1. (211) double perovskite Ba₂CoWO₆ surface, from the bulk band edges: ML-r2SCAN ionization energy 4.99 eV
2. film of monoclinic Al₂O₃ (100) on CaF₂ (111), lattice match 2: ML-r2SCAN+rVV10 (remark: this method failed a lab check) work of separation 0.68 J/m²